Machine-learning estimates, not calculations

P6/mmm SrPd5(0001) covered by P-3m1 HfTe2(0001) by ML-predicted r²SCAN+rVV10 → separation work 1.44 J/m²
Immm Rb2PtS2(011) covered by P6/mmm YSi2(11-20) by ML-predicted r²SCAN+rVV10 (remark: this method failed a lab check: work of separation) → separation work 0.4 J/m²
I41/a BaMoO4(101) covered by Fm-3m Ir(100) by ML-predicted r²SCAN+rVV10 (remark: this method failed a lab check: work of separation) → separation work 0.85 J/m²
P63/m Ti3Se4(10-10) covered by Pnma MoGe2(001) by ML-predicted r²SCAN+rVV10 → separation work 1.76 J/m²
P4/mmm CuAu(001) covered by R32 Ni3Se2(01-12) by ML-predicted r²SCAN+rVV10 → separation work 1.92 J/m²
P4/mbm Nb3Si2(100) covered by Pbam Y4C5(010) by ML-predicted r²SCAN+rVV10 → separation work 4.81 J/m²
F-43m ScPtSb(110) covered by P63mc BeO(11-20) by ML-predicted r²SCAN+rVV10 → separation work 0.5 J/m²
Y(0001)/C(001) (diamond type) interface by ML-predicted r²SCAN+rVV10 (remark: this method failed its lab check) → ideal work of separation (W_sep) 4.32 J/m²
Fm-3m GeTe(111) covered by R-3m PtCoO2(0001) by ML-predicted r²SCAN+rVV10 (remark: this method failed a lab check: work of separation) → separation work 3.53 J/m²
P-3m1 Co2AlSi2(0001) covered by Im-3m Li(110) by ML-predicted r²SCAN+rVV10 → separation work 2.56 J/m²
Cmcm VB(010) on R-3c AlF3(01-12) by ML-predicted r²SCAN+rVV10 (remark: this method failed a lab check: work of separation) → separation work 0.84 J/m²
Pm-3m YAg(111) covered by P6/mmm TiB2(10-11) by ML-predicted r²SCAN+rVV10 → separation work 2.57 J/m²